Estimates, from a fitted model

For each compound: ML-estimated band gap energy [eV]; ML-estimated Debye temperature θ_D [K]; ML-estimated highest phonon frequency [cm-1]; ML-estimated melting point T_m [kelvin]; ML-estimated coefficient of thermal conductivity [W/(m K)]
Cs₀.₉₄Rb₀.₀₆TbSn₂S₆ 2.1 200 380 1200 0.82
Cs₆Hf₃Zr₂Cl₂₆ (cesium hafnium zirconium chloride) 4.8 150 370 930 0.57
ordered Mg₀.₅Zn₀.₅Te 2.7 210 270 1300 4.35
GaP₀.₈₅As₀.₁₅ 2.1 420 380 1600 25.7
GdAl₂Li₃O₆ (gadolinium aluminum lithium oxide) [P2₁/c] 6.6 560 830 1700 3.03
Bi2Se2O 0.64 180 390 990 1.06
Sr₃N₀.₉₂I₀.₀₅₅₂Cl₀.₀₀₄₈Sb 1.2 290 280 1700 1.60
AuIrAs₀.₀₈S₁.₉₂ [R3̄m] 1.5 210 440 1500 6.5